melt-quenched amorphous AlHfTaOx (Al:Hf:Ta = 52:41:7) was studied in ML-r²SCAN+rVV10 (remark: a learned potential made the glass), where its ΔE_f equals -3.43 eV atom⁻¹. Na3AlIn2S6 [P-1] was studied in ML-HSE06, where its predicted E_gap equals 3.29 eV. Within ML-r²SCAN, a dilute Si dopant in elemental magnesium [I4/mmm] is found to have an impurity solution energy relative to its pure element of 0.11 eV. Within ML-r²SCAN, sodium iodate [Pnma] is found to have a static ε_r of 7.8. the a-SiO2/a-HfO2 interface with Mg–Cs oxide interlayer (cation ratio 50:50) was studied in ML-r²SCAN (remark: a learned potential made the glass; this method failed a lab check; the HfO2 is largely crystalline), where its ΔV_th equals -1.345 V. Within ML-HSE06, Mg_{Ga} in GaAlO3 [R32] (remark: further charges may be stable) is found to have a (-/0) acceptor level above the valence band of 0.69 eV. Rb3PbZn2F9 [P21/c] was studied in ML-HSE06, where its predicted E_gap equals 5.87 eV. melt-quenched amorphous TiPbMgOx (Ti:Pb:Mg = 63:28:9) was studied in ML-r²SCAN (remark: a learned potential made the glass), where its DC dielectric constant equals 27.6. KVB2O6 [Cmc21] was studied in ML-r²SCAN (remark: without LO-TO splitting), where its ω_max(Γ) equals 1431 cm^-1. Migration of the Sb interstitial in Ag2SbPS4 [Cm] (ion charge: 2, path: the easiest) was studied in ML-r²SCAN on a learned potential's paths, where its migration barrier equals 0.44 eV. caesium pertechnetate [P1] was studied in ML-PBE0, where its electronic dielectric constant equals 2.35. La5ON4 (110) [I4/m] was studied in ML-r²SCAN, where its WF equals 1.71 eV. a-Ni–Fe–B (76 at.% Ni, 19 at.% Fe and 5 at.% B) was studied in ML-r²SCAN (remark: a learned potential made the glass), where its mass density ρ_m equals 8.59 g/cm³. CaNa2F6 [P21/m] was studied in ML-r²SCAN, where its effective mass (holes) equals 9.0 m0. Within ML-r²SCAN with HSE06's shift, melt-quenched amorphous SiLaBaOx (Si:La:Ba = 72:24:4) (remark: a learned potential made the glass; this method failed a lab check) is found to have a predicted optical band gap (Tauc) of 6.54 eV. melt-quenched amorphous NaAlSiOx (Na:Al:Si = 63:23:14) was studied in ML-r²SCAN+rVV10 (remark: a learned potential made the glass), where its mass density ρ_m equals 2.63 g/cm³.